Neural-network predictions for possibly hypothetical materials

When OsTl2Br2Cl4 (C2/m) is calculated with ML-r2SCAN+rVV10 shifted to the HSE06 gap, the direct absorption onset at α = 10 μm⁻¹ is 2.4 eV.